Machine-learning estimates, not calculations

crystal & theory & remark & work of separation [J/m²] \\
\hline
V(110) (Im$\bar{3}$m)/SiO$_2$(01$\bar{1}$1) (P3$_2$21) junction & ML-r2SCAN+rVV10 & this method failed a lab check: work of separation & 2.9 \\
P63/mmc AlTi4N3(0001) on P63/mmc BN(0001) & ML-r2SCAN+rVV10 & this method failed a lab check: work of separation & 0.9 \\